# Learned estimates of DFT results for materials that may not exist (not simulated directly)

compound, symmetry, system, functional, result
triclinic Ge22H17N, No. 1, -, ML-r2SCAN+rVV10, minimum lattice thermal conductivity 0.56 W/(m K)
Zr5AlGaBi2, I4/mmm, -, ML-revTPSS, density 8.4 g/cm³
Zn0.9375Cd0.0625S0.375Te0.625/InP heterostructure on a (001) InP substrate, -, -, ML-HSE06+SOC, predicted second layer's gap 1.4 eV
orthorhombic NaSn2As3, No. 36, absolute temperature 300 K, ML-r2SCAN+rVV10, frequency below which heat is carried (90%) 84 cm-1